Estimates, from a fitted model

Columns: ML-estimated static dielectric constant; ML-estimated band-gap energy [electron-volts]; ML-estimated α_L [10⁻⁶/K]
Cs$_3$Rb$_3$AlAgO$_5$: 10.2 2.7 23.4
LaOI$_{0.95}$Br$_{0.05}$ (P4/nmm): 12.8 4.8 19.0
Li₉Al₃TlN₇: 16.0 2.8 15.0
SrHf$_{0.66}$Ti$_{0.34}$O$_3$: 52 3.7 8.2
Sr$_2$Zr$_{1.3}$Sn$_{0.7}$O$_6$: 24.4 4.8 7.4
KH$_2$(NO$_3$)$_3$: 4.59 4.4 39.4
BeGeAs$_2$: 11.9 1.4 6.2
NaNdO$_4$Zr: 21.7 5.1 11.0